Surrogate-model predictions

Co(0001) on top of BN(110) (zinc blende type) by ML-r²SCAN+rVV10 (remark: this method failed its lab check) -> interfacial work of separation 2.11 J/m2
Im-3m Fe(100) on Pm-3m NbRh3(100) by ML-r²SCAN+rVV10 -> interfacial work of separation 4.7 J/m2
TaN(10-10) [P-6m2]/rock-salt HgPo(100) interface by ML-r²SCAN+rVV10 -> interfacial work of separation 0.67 J/m2
orthorhombic Cr3C2(101)/orthorhombic NiGe(101) interface by ML-r²SCAN+rVV10 -> interfacial work of separation 3.5 J/m2
R3c Ag3AsS3(11-20) on Fm-3m LiI(100) by ML-r²SCAN+rVV10 -> interfacial work of separation 0.35 J/m2
fcc Rh(111)/bcc Na(110) interface by ML-r²SCAN+rVV10 -> interfacial work of separation 1.64 J/m2
orthorhombic Cr3C2(100)/fcc Cu(100) interface by ML-r²SCAN+rVV10 -> interfacial work of separation 3.75 J/m2
orthorhombic SrCaGe(100)/orthorhombic Si2N2O(010) interface by ML-r²SCAN+rVV10 -> interfacial work of separation 2.49 J/m2
A15 Nb3Te(110)/cubic ScPt(110) interface by ML-r²SCAN+rVV10 -> interfacial work of separation 3.26 J/m2
Im-3m Na(110) on Fm-3m Yb(110) by ML-r²SCAN+rVV10 -> interfacial work of separation 0.75 J/m2
rhombohedral CaPtF6(01-12)/rhombohedral CuInO2(01-12) interface by ML-r²SCAN+rVV10 -> interfacial work of separation 0.65 J/m2
Ta(110) on top of fluorite-type CdF2(111) by ML-r²SCAN+rVV10 (remark: this method failed a lab check: a work of adhesion's change between two substrates) -> interfacial work of separation 2.04 J/m2